A fitted model's guesses (not calculations):

Pd(001) on W2B(101) (CuAl2 structure) by ML-r2SCAN+rVV10 (remark: this method failed a lab check) → work of separation 5.0 J/m²
R-3m KNdTe2(10-11) on Fm-3m CaS(100) by ML-r2SCAN+rVV10 (remark: this method failed a lab check) → work of separation 0.3 J/m²